Surrogate-model predictions (not first-principles results).

When GeP3 (P-4m2) is calculated with ML-DFT-r2SCAN, the formation energy is 0.05 eV per atom.
We ran ML-DFT-r2SCAN on Ta3Cu2Tc3Os8(110) (F-43m) and found that its work function is 4.71 eV.
When amorphous Hf53Y40Mo7 oxide is calculated with ML-DFT-r2SCAN (remark: a learned potential made the glass), the static dielectric constant is 19.4.
We ran ML-DFT-r2SCAN on Sr2CuCdSnBi (P3m1) and found that its estimated band gap is 0.00 eV.
When Ag4NiF6 (P4/mnc) is calculated with ML-DFT-r2SCAN, the hole mass is 6.0 m_e.
We ran ML-DFT-r2SCAN on YMgNi10 (Pmmm) and found that its estimated band gap is 0.00 eV.
We ran ML-r2SCAN+rVV10 on monoclinic GdNbO4(110) with a cubic Ca(111) overlayer (remark: this method failed a lab check) and found that its work of separation is 1.32 J/m².
We ran ML-r2SCAN with HSE06 band edges on a Nb-on-Ti substitution (Nb_Ti) in TiO2 (Pbca) (in the growth that favours it most) (remark: further charges may be stable) and found that its formation energy with Fermi level in mid gap is -0.70 eV.
When CoSi2 on an InGaAs2(001) substrate is calculated with ML-DFT-r2SCAN, the interface energy is 1.61 J/m².
When ordered CeMnIBr0.5Cl3.5(102) (P21) (from the bulk band edges) is calculated with ML-DFT-HSE06, the ionization potential is 7.24 eV.
When Ge migration by the vacancy mechanism in HfGe2 (Fddd) (path: the easiest) is calculated with ML-r2SCAN on a learned potential's paths, the migration barrier is 0.26 eV.
When InAsSb (12.5% Sb)/AlPSb (87.5% Sb), coherently strained to (001)-oriented In0.125Al0.875Sb is calculated with ML-HSE06 with spin–orbit coupling (remark: this method failed a lab check), the hole barrier from the first layer into the second is -0.01 eV.
We ran ML-r2SCAN+rVV10 with HSE06 band edges on the Ni(111)/TiO2-terminated SrTiO3(001) interface and found that its electron barrier is 0.40 eV.
We ran ML-DFT-r2SCAN on Ti11ZnBe24 (R-3m) and found that its estimated band gap is 0.00 eV.
When HgGa4As4Se (P4/mcc) is calculated with ML-DFT-r2SCAN, the shear modulus is 34.1 GPa.
We ran ML-DFT-r2SCAN on largely disordered BePt on amorphous HfSiO4 with 2 O/nm² between them (remark: a learned potential made the glass) and found that its unrelaxed work of separation is 2.33 J/m².
When Ir2HgCd (I4/mmm) is calculated with ML-DFT-r2SCAN, the estimated band gap is 0.00 eV.
When amorphous Zr58Si42 oxynitride with 46% N is calculated with ML-r2SCAN with HSE06's shift (remark: a learned potential made the glass; this method failed a lab check), the estimated Tauc gap is 3.49 eV.
When amorphous Nb0.7Hf0.3O2.35 on monolayer WS2 is calculated with ML-r2SCAN with hybrid band edges (remark: a learned potential made the glass; this method failed a lab check), the electron barrier is 0.24 eV.
When glassy Ni–Ga–Te–Se (9 at.% Ni, 6 at.% Ga, 38 at.% Te and 47 at.% Se) is calculated with ML-r2SCAN+D3 (remark: a learned potential made the glass), the formation energy is -0.10 eV/atom.
We ran ML-DFT-r2SCAN on Fe2O2(CO3) (P2/m) and found that its mean electron effective mass is 14.0 electron masses.
We ran ML-DFT-r2SCAN on the (111) surface of C4H3N5 (P21/c) and found that its ionization potential is 6.54 eV.
We ran ML-r2SCAN+rVV10 with HSE06 band edges on Fm-3m NdS(100) on Fm-3m SrS(100) (remark: this method failed a lab check; 4f levels left out) and found that its electron barrier is 0.24 eV.
When Co2FeCl6 (Ibam) is calculated with ML-r2SCAN+U+rVV10, the estimated band gap is 2.67 eV.